ML estimates for possibly hypothetical materials:

ML-r2SCAN shifted to the HSE06 gap gives LiCPaS3 (#11) an onset of direct absorption at 10 per μm of 1.52 eV. ML-r2SCAN+rVV10 shifted to the HSE06 gap gives KLiSnCl6 (P312) an onset of direct absorption at 10 per μm of 4.95 eV. ML-r2SCAN shifted to the HSE06 gap predicts that Y2CuSe4 (yttrium copper selenide) (#14) has an onset of direct absorption at 10 per μm of 2.54 eV. ML-r2SCAN+U shifted to the HSE06 gap gives BaCoO3 (C2) an onset of direct absorption at 10 per μm of 2.91 eV. ML-r2SCAN shifted to the HSE06 gap gives SmPSe4 (#142) an onset of direct absorption at 10 per μm of 2.97 eV. ML-r2SCAN shifted to the HSE06 gap predicts that Rb2K2SiO4 (#12) has an onset of direct absorption at 10 per μm of 6.26 eV. ML-r2SCAN shifted to the HSE06 gap predicts that K3Fe2PaO6 (potassium iron protactinium oxide) (#164) has an onset of direct absorption at 10 per μm of 4.11 eV. ML-r2SCAN shifted to the HSE06 gap predicts that AgPt2S4 (silver platinum sulfide) (#10) has an onset of direct absorption at 10 per μm of 1.81 eV. ML-r2SCAN shifted to the HSE06 gap predicts that TlAg2RhF8 (P2/m) has an onset of direct absorption at 10 per μm of 2.63 eV. ML-r2SCAN+rVV10 shifted to the HSE06 gap predicts that Rb2LiTl4Ag2I9 (#71) has an onset of direct absorption at 10 per μm of 3.73 eV. ML-r2SCAN shifted to the HSE06 gap predicts that RbSc(NH2)4 (#2) has an onset of direct absorption at 10 per μm of 5.62 eV. ML-r2SCAN+rVV10 shifted to the HSE06 gap gives C14H22O8P2Se2 (P-1) an onset of direct absorption at 10 per μm of 4.49 eV. ML-r2SCAN+rVV10 shifted to the HSE06 gap predicts that K3LaCl6 (potassium lanthanum chloride) (#14) has an onset of direct absorption at 10 per μm of 6.98 eV. ML-r2SCAN shifted to the HSE06 gap predicts that SrZn(SO3)2 (#14) has an onset of direct absorption at 10 per μm of 6.37 eV. ML-r2SCAN+rVV10 shifted to the HSE06 gap gives C8H14N4Te4Mn2Zn (#15) an onset of direct absorption at 10 per μm of 2.71 eV. ML-r2SCAN shifted to the HSE06 gap gives ordered In2.5Ga2.5AgTe4S4 (#2) an onset of direct absorption at 10 per μm of 2.73 eV. ML-r2SCAN+U shifted to the HSE06 gap gives Rb2UOCl5 (#4) an onset of direct absorption at 10 per μm of 5.39 eV. ML-r2SCAN shifted to the HSE06 gap predicts that BaMgGeRuF11 (#119) has an onset of direct absorption at 10 per μm of 7.32 eV. ML-r2SCAN shifted to the HSE06 gap gives SmGeSbO6 (P-31c) an onset of direct absorption at 10 per μm of 6.26 eV. ML-r2SCAN shifted to the HSE06 gap gives Ca2V3As12PO30 (#2) an onset of direct absorption at 10 per μm of 5.13 eV. ML-r2SCAN+rVV10 shifted to the HSE06 gap gives LiNbS4 (lithium niobium sulfide) (#15) an onset of direct absorption at 10 per μm of 1.73 eV. ML-r2SCAN shifted to the HSE06 gap predicts that Ag2ThCl6 (Immm) has an onset of direct absorption at 10 per μm of 5.16 eV. ML-r2SCAN shifted to the HSE06 gap gives Ruddlesden–Popper NaNdTiO4 (#129) an onset of direct absorption at 10 per μm of 5.32 eV. ML-r2SCAN+rVV10 shifted to the HSE06 gap predicts that C10H3Br2Cl2IN2 (#1) has an onset of direct absorption at 10 per μm of 4.30 eV.